Estimates for ideal, clean interfaces

Compound, Functional, Work per unit area to separate the interface into two free surfaces [J/m²]
Pm-3m SrTiO3(110)/Fd-3m CoAl2O4(100), ML-estimated r2SCAN+rVV10, 2.54
P6_3/mcm Sc5Ge3(0001)/P6_422 TaSi2(0001), ML-estimated r2SCAN+rVV10, 3.05